Estimates, from a fitted model

# ML-estimated volume per atom [Å³]; ML-estimated bulk modulus K [gigapascals]; ML-estimated formation enthalpy [eV/atom]
Au1 Bi1 Hf1 = 22.4 104 -0.40
Ag5Se2F = 19.07 59 -0.39
B1 F5 Fe1 H6 P1 = 10.19 20.8 -1.50
Eu1 F1 H2 O2 = 10.24 72 -2.48
Gd8 Si7 = 22.9 79 -0.85
Cd1 Eu2 P2 Rb3 Sb1 = 33.5 25.3 -0.83
N6 Si2 Sr4 Zn1 = 15.17 100 -1.15
H16 I4 Mn1 O16 S2 = 12.58 20.6 -1.03
Ba1 In2 Sb2 = 33.6 39.7 -0.57
CsH2Sr2Br3O2 = 23.5 23.0 -2.16
Tl0.97K0.03BF4 [Pnma] = 15.94 17.7 -2.71
Cd1 K1 O4 P1 = 14.16 56 -2.32
Bi7 C12 Ca21 Fe8 = 21.6 59 -0.40
Ca4 F8 O6 Si1 Te2 = 14.15 62 -3.12
Mn1 O11 Os2 Sr3 Zr1 = 12.90 145 -2.54
Tl2Cu2S4Ge [Ibam] = 21.8 41.6 -0.38
Eu1 Ga4 Ti2 = 18.41 85 -0.55
Ge$_{0.1}$Ba$_{0.9}$Bi$_{2}$Te$_{4}$ [R$\bar{3}$m, #166] = 35.1 33.4 -0.62
Li1 O6 Te2 = 11.83 92 -1.30
Cl1 H3 Mg2 O3 = 10.87 38.5 -2.00
Ag1 O1 Te1 = 19.58 38.9 -0.48
As1 C1 Ti3 [Cmcm, #63] = 13.76 162 -0.98
SbAs3O4F6 = 15.88 19.7 -1.88
As2 Ge1 Mg1 Tm1 = 22.1 64 -0.85
Co1 Cu1 La2 O6 = 11.59 154 -2.47
K4Zr3S16 = 24.5 26.6 -1.27
Cs2 O10 P2 W1 Zn1 = 16.16 47.9 -2.42
Al1 Pt2 V1 [Pm$\bar{3}$m, #221] = 14.44 221 -0.66
Cu1 Mn1 O6 Te1 = 10.53 160 -1.28
I$_{2}$C$_{13}$H$_{6}$SF$_{3}$ = 14.09 10.2 -0.16
C$_{20}$H$_{16}$Br$_{8}$O$_{6}$Zn = 13.92 9.8 -0.29
Sr9Rh8S24 = 20.6 66 -1.28